Ti0.53V0.47C sample notes — ML-estimated modulus of elasticity should be 499 GPa.
Key facts about Zr3Si
• ML-estimated modulus of elasticity: 160 GPa
Thanks — so Dy3Ti2H3O10 has an ML-estimated Young modulus of 140 GPa, right?